Estimated by a model fitted to DFT

SiC (P63mc), Re migration by the vacancy mechanism, 4H, on Si's site, paired with a vacancy of Si, charge +2 by ML-estimated DFT-r2SCAN => migration barrier 5.07 eV
zinc telluride (ZnTe), migration of the boron interstitial, q=0 by surrogate DFT-HSE06 => migration barrier 0.85 eV
C (Fd-3m), Sr migration by the vacancy mechanism, diamond-cubic, on C's site, paired with a vacancy of C, charge +2 by surrogate DFT-HSE06 => migration barrier 8.81 eV
Y2O3 (Ia-3), Te migration by the vacancy mechanism, bixbyite, on O's site, paired with a vacancy of O, charge 0 by ML-DFT-r2SCAN => migration barrier 2.81 eV
Ge, migration of the bromine interstitial, q=+3 by estimated DFT-r2SCAN => migration barrier 1.7 eV
rock-salt TaC, V_C-mediated Sn_C diffusion by ML-predicted DFT-r2SCAN => migration barrier 4.77 eV
NiSi2 (Fm-3m), Fe migration by the vacancy mechanism, fluorite-type, on Ni's site, paired with a vacancy of Ni by ML-estimated DFT-r2SCAN => migration barrier 3.88 eV
gallium antimonide (GaSb), V_Ga-mediated Re_Ga diffusion, q=+2 by ML-estimated DFT-r2SCAN => migration barrier 1.86 eV